Surrogate-model predictions

formula  method  remark  result
AlB2-type YSi2(11-20)/tetragonal Ag2BaGeS4(001) junction  ML-r²SCAN+rVV10  this method failed a lab check: work of separation  work of separation per unit area 0.63 J/m²
cubic TiRu(110)/rutile RuO2(110) junction  ML-r²SCAN+rVV10  -  work of separation per unit area 4.71 J/m²
tetragonal Ba3SiO5(112)/cubic InAs(110) junction  ML-r²SCAN+rVV10  -  work of separation per unit area 0.49 J/m²
Be(0001) on Ga2O3(010) (β-gallia structure)  ML-r²SCAN+rVV10  this method failed a lab check: a work of adhesion's change between two substrates  interface separation energy 2.29 J/m²
CsCl-type LiTl(100)/cubic Nb3Sn(100) junction  ML-r²SCAN+rVV10  -  work of separation per unit area 2.1 J/m²
CsCl-type LiTl(100)/fcc Ni(100) junction  ML-r²SCAN+rVV10  -  work of separation per unit area 2.7 J/m²
R-3m SrSn2As2(0001) on Pm-3m RuAl(100)  ML-r²SCAN+rVV10  -  work of separation per unit area 2.7 J/m²
R-3 Mo3Te4(11-20) on Fm-3m NaCl(100)  ML-r²SCAN+rVV10  this method failed a lab check: work of separation  work of separation per unit area 0.16 J/m²
Fm-3m TiC(100) on P63/mmc MoSe2(0001)  ML-r²SCAN+rVV10  this method failed a lab check: work of separation  work of separation per unit area 0.42 J/m²
P6/mmm FeSn(0001) on Fd-3m TiW(111) [bcc (111)]  ML-r²SCAN+rVV10  -  work of separation per unit area 4.13 J/m²
TiSi2(001) [Fddd]/bcc Nb(111) junction  ML-r²SCAN+rVV10  -  work of separation per unit area 4.21 J/m²
Ca(001) coating on SiO2(101) (α-cristobalite type)  ML-r²SCAN+rVV10  this method failed a lab check: a work of adhesion's change between two substrates  interface separation energy 0.56 J/m²
α-Pt2Si(112)/L12 ThRh3(110) junction  ML-r²SCAN+rVV10  -  work of separation per unit area 4.34 J/m²
Pnma CuSbS2(001) on Cmcm CsCuO(010)  ML-r²SCAN+rVV10  -  work of separation per unit area 0.54 J/m²
R-3m RbDyS2(0001) on I-42d CuGaSe2(110)  ML-r²SCAN+rVV10  -  work of separation per unit area 0.26 J/m²
Pm-3m MgPd(110) on P63/mmc Tl(10-10)  ML-r²SCAN+rVV10  -  work of separation per unit area 1.4 J/m²
Fd-3m MgCu2(100) on Fm-3m Rb2PtCl6(111)  ML-r²SCAN+rVV10  this method failed a lab check: work of separation  work of separation per unit area 1.04 J/m²
Fd-3m LiGa(100) on P4/mmm TiAlN2(110) [rock salt (100)]  ML-r²SCAN+rVV10  -  work of separation per unit area 1.29 J/m²
tetragonal CuAl2(110)/hexagonal Be(10-10) junction  ML-r²SCAN+rVV10  -  work of separation per unit area 2.48 J/m²
B20 PdGa(100)/monoclinic Pd7Se2(10-1) junction  ML-r²SCAN+rVV10  -  work of separation per unit area 2.74 J/m²
hexagonal NiSb(0001)/cubic ZnSe(111)B junction  ML-r²SCAN+rVV10  this method failed a lab check: work of separation  work of separation per unit area 2.23 J/m²
bcc Nb(110)/hexagonal CdS(0001)B junction  ML-r²SCAN+rVV10  this method failed a lab check: work of separation  work of separation per unit area 3.04 J/m²
tetragonal SrGa4(101)/hexagonal MoS2(0001) junction  ML-r²SCAN+rVV10  this method failed a lab check: work of separation  work of separation per unit area 0.91 J/m²
Mo(110) coating on C(001) (diamond type)  ML-r²SCAN+rVV10  this method failed its lab check  interface separation energy 4.22 J/m²